Q: What does ML-r²SCAN+U give for WHfNa$_3$O$_5$ (space group C2/m)?
A: The optical permittivity ε$_{opt}$ is 3.90.

Q: What does ML-r2SCAN give for Nb$_2$Ti$_4$Hf$_2$BaC$_6$ (space group R$\bar{3}$m)?
A: The heat of formation is -0.73 eV per atom.

Q: What does ML-r2SCAN give for NiZnGe (space group P4/nmm)?
A: The predicted band gap E$_g$ is 0.00 eV.

Task: estimate the ML-r²SCAN on a learned potential's paths result for Zr$_{i}$ diffusion in Zr$_{16}$Mn$_3$CoCa$_{12}$O$_{48}$ (space group P1) (ion charge: 1, path: the easiest).
Answer: migration barrier 2.29 eV

Q: What does ML-r2SCAN give for a dilute Cu solute in Sn (space group I41/amd)?
A: The solution energy relative to the elemental solute is 0.75 eV.

Task: estimate the ML-r2SCAN result for Nd2Zn25Pt18Au3 (space group Imm2).
Answer: intraband plasma frequency 3.94 eV

Q: What does ML-r²SCAN+rVV10 give for non-crystalline Se$_{0.62}$Te$_{0.32}$Ga$_{0.06}$ (remark: a learned potential made the glass)?
A: The formation energy per atom is 0.01 eV per atom.

Task: estimate the ML-r²SCAN+rVV10 result for non-crystalline tungsten silicon oxynitride (W$_{0.7}$Si$_{0.3}$O$_{1.029}$N$_{1.114}$) (remark: a learned potential made the glass).
Answer: formation energy per atom -1.51 eV per atom

Task: estimate the ML-r²SCAN+rVV10 result for non-crystalline S$_{0.61}$Te$_{0.35}$La$_{0.04}$ (remark: a learned potential made the glass).
Answer: mass density 3.89 g/cm3

Q: What does ML-HSE06 on a learned potential's paths give for O migration by the vacancy mechanism in MgO (space group P63mc) (charge: -2, path: the easiest)?
A: The migration barrier is 1.71 eV.

Q: What does ML-r²SCAN+rVV10 with HSE06 band edges give for a tetragonal MgSiAs$_2$(110)/zircon-type HfSiO$_4$(100) heterostructure?
A: The valence band offset E$_v$(MgSiAs$_2$) − E$_v$(HfSiO$_4$) is 4.20 eV.

Q: What does ML-r²SCAN with HSE06 band edges give for germanium replacing arsenic in ordered AlAs$_{0.5}$P$_{0.5}$ (space group P$\bar{4}$m2) (remark: further charges may be stable)?
A: The ε(0/1-) − E$_v$ is 0.64 eV.

Q: What does ML-HSE06+SOC give for InSb/In0.6875Al0.125Ga0.1875Sb on InSb(110) (remark: this method failed a lab check)?
A: The valence band offset E$_v$(InSb) − E$_v$(In$_{0.6875}$Al$_{0.125}$Ga$_{0.1875}$Sb) is 0.00 eV.

Task: estimate the ML-r²SCAN+rVV10 result for non-crystalline Ti$_{0.57}$La$_{0.43}$O$_{1.78}$ (remark: a learned potential made the glass).
Answer: E-modulus 98 GPa

Q: What does an ML model of the study of adsorption in HSE06 (starting from r²SCAN's structures) give for the Rh$_2$NaK$_3$O$_6$(20$\bar{1}$) surface (space group C2/m)?
A: The DFT-HSE06 adsorption energy of atomic hydrogen is -1.25 eV.

Task: estimate the ML-r²SCAN+rVV10 result for non-crystalline Te$_{0.72}$Si$_{0.19}$Ti$_{0.06}$Ba$_{0.03}$O$_{1.97}$ (remark: a learned potential made the glass).
Answer: formation energy per atom -1.60 eV per atom